Surrogate-model predictions

[ML-estimated r²SCAN+rVV10] Pm-3m LaMg(100) on Pnma CaSnO3(001) (remark: this method failed a lab check: work of separation): interface separation energy = 3.6 J/m2
[ML-estimated r²SCAN+rVV10] CoSn2 (101)/MnS (100) (remark: this method failed a lab check: work of separation): interface separation energy = 0.6 J/m2
[ML-estimated r²SCAN+rVV10] Pm-3m ScAl3(110) on I4/mcm Ni2B(101): interface separation energy = 3.9 J/m2
[ML-estimated r²SCAN+rVV10] Co2FeGa (100)/CdP2 (100) (remark: this method failed a lab check: work of separation): interface separation energy = 1.8 J/m2
[ML-estimated r²SCAN+rVV10] P63/mmc Hf(10-10) on P6/mmm YB2(10-10): interface separation energy = 5.3 J/m2
[ML-estimated r²SCAN+rVV10] ScSe (100)/Ta5Ge3 (110): interface separation energy = 1.9 J/m2
[ML-estimated r²SCAN+rVV10] Pmn21 WTe2(001) on R-3m ScAlCO(01-12) (remark: this method failed a lab check: work of separation): interface separation energy = 0.5 J/m2